Formula & Space group & System & Functional & Remark & Result \\
\hline
ZrAsTe & Immm & (100) face & ML-r2SCAN+rVV10 & - & electron work function 5.04 eV \\
amorphous Mo81Zr19 oxide & - & - & ML-r2SCAN+rVV10 & a learned potential made the glass & mass density 4.71 g/cm3 \\
U6Ni & I4/mcm & - & ML-r2SCAN & - & plasma frequency ω_p 2.55 eV \\
P3-type NaVS2 & - & - & ML-r2SCAN & - & static ε_r 15.9 \\
junction between K0.5Ag0.5SbO3 and Sr0.5Pb0.5Hf0.5Ti0.5O3, (001) orientation, at the in-plane lattice constant of PbZr0.75Sn0.25O3 & - & - & an ML model of a dielectric-dependent hybrid with spin–orbit coupling & this method failed a lab check & CBM of Sr0.5Pb0.5Hf0.5Ti0.5O3 relative to K0.5Ag0.5SbO3 2.76 eV \\
InAs0.1875P0.8125/Zn0.25Mg0.75Se on GaAs(001) & - & - & ML-HSE06 with spin–orbit coupling & this method failed a lab check & CBM of Zn0.25Mg0.75Se relative to InAs0.1875P0.8125 0.61 eV \\
FeNiAl5 & Amm2 & (111) face & ML-r2SCAN & - & r²SCAN ΔE_ads(H) -0.67 eV \\
ordered RhGa0.5Al0.5 & Fm-3m & - & ML-r2SCAN & without LO-TO splitting & maximum zone-center phonon frequency (no LO-TO splitting) 298 cm-1 \\
AlGaN2 (10-10)/LaC2 interface & - & - & ML-r2SCAN & - & areal energy density of the interface 0.81 J/m^2 \\
AgSr2AlS4 & I-42m & - & ML-GW (G0W0@r2SCAN) & - & predicted energy band gap 3.67 eV \\
TiS2 contact to 1L HfSe2 & - & - & ML-r2SCAN+rVV10 & - & unrelaxed work of adhesion 0.24 J/m^2 \\
HfSn4WSe4 & P6_3/mmc & - & ML-r2SCAN & - & average linear thermal expansion coefficient at 300 K 12.1 ppm/°C \\
Hf3Pt2Au3 & P-62m & - & ML-r2SCAN & - & compression modulus 174 GPa \\
U6Ga3Re2Rh6 & P3m1 & - & ML-r2SCAN & - & plasma frequency ω_p 1.40 eV \\
crystalline Ti3VN4/amorphous SiO2 & - & - & ML-r2SCAN & a learned potential made the glass; this method failed a lab check & effective workfunction Φ_eff 3.64 eV \\
MgIr2O4 & Fd-3m & temperature: 300 & ML-r2SCAN & - & isotopically pure average lattice thermal conductivity at 300 K (r2SCAN, BTE) 39 W/m·K \\
YBi3Se6 & P2_1/m & (001) face & ML-r2SCAN & - & E_surf 0.26 J/m^2 \\
junction between Si0.125Ge0.875 and Si0.90625Ge0.09375, (001) orientation, at the in-plane lattice constant of InAs & - & - & ML-HSE06 with spin–orbit coupling & this method failed a lab check & CBM of Si0.90625Ge0.09375 relative to Si0.125Ge0.875 -0.30 eV \\
Si (100)/Co2Si interface, with Se segregation & - & - & ML-r2SCAN with HSE06 band edges & this method failed a lab check & n-type Schottky barrier height 0.45 eV \\
ZrTa2Ga4 & I4/mmm & one tantalum and one zirconium atom with their lattice sites swapped, charge: 0 & ML-r2SCAN & - & defect formation energy E_form of a closely spaced antisite pair 1.03 eV \\
Hf4MnIr3 & I4/mmm & - & ML-r2SCAN & - & plasma frequency ω_p 4.06 eV \\
Nb2WSeS5 & Cm & (010) face & ML-r2SCAN+rVV10 & - & E_surf 1.32 J/m^2 \\
Y5Sc4Al2Sn2 & P-1 & - & ML-r2SCAN & - & compression modulus 61 GPa \\
a-Al0.49Si0.47Ca0.04O1.715 & - & - & ML-r2SCAN with HSE06's shift & a learned potential made the glass; this method failed a lab check & predicted Tauc gap 6.34 eV \\
1T-TaS2 contact to 1L WSi2N4 & - & - & ML-r2SCAN+rVV10 & - & unrelaxed work of adhesion 0.32 J/m^2 \\
V2AlC on O-terminated diamond(110) & - & - & ML-r2SCAN with HSE06 band edges & this method failed a lab check & n-type Schottky barrier height 3.53 eV \\
Y2AgIn2 & Cm & - & ML-r2SCAN & - & compression modulus 69 GPa \\
Ba2MgPN & P2_1/m & - & ML-r2SCAN+rVV10 & - & enthalpy of formation -1.01 eV per atom \\
NaAg7Cr8Hf8S32 & Fmm2 & (110) face & ML-r2SCAN & - & E_surf 0.63 J/m^2 \\
I41/amd Mo2N(100) on R-3m NaYS2(0001) & - & - & ML-r2SCAN+rVV10 & this method failed a lab check & work of interfacial separation 0.51 J/m^2 \\
CaCeBr6 & P-31c & - & ML-r2SCAN+rVV10 & - & predicted energy band gap 1.42 eV \\
I-42d CuAlS2(101) on I4/mmm SrO2(001) & - & - & ML-r2SCAN+rVV10 & this method failed a lab check & work of interfacial separation 0.57 J/m^2 \\